Surrogate-model predictions

Formula  Symmetry  System  Method  Remark  Result
polar orthorhombic HfO2  Pca21  one Ni atom in an interstitial position and F substituting for O on neighbouring sites  estimated HSE06  shallow levels aren't counted  ε(0/-1) referenced to the valence band edge 5.07 eV
α-Al2O3  -  1NN complex of the C-on-O substitution with Sc substituting for Al  ML-HSE06  -  binding energy (positive if they attract) (C_O(+2) + Sc_Al(0) → C_O–Sc_Al(+2)) 0.51 eV
SiC  F-43m  C-site Au with an adjacent C vacancy carrying total charge -1, 3C  ML-estimated r2SCAN  -  hopping barrier for long-range diffusion 5.32 eV
α-quartz SiO2  -  nearest-neighbor pair of an O_i interstitial and I at an O site  estimated HSE06  -  energy lowering upon pairing, I_O(+1) + O_i(-1) → I_O–O_i(0) 2.92 eV
monoclinic ZrO2  -  N_O substitution paired with tungsten substituting for zirconium  ML-HSE06  -  complex binding energy for total charge +1 1.28 eV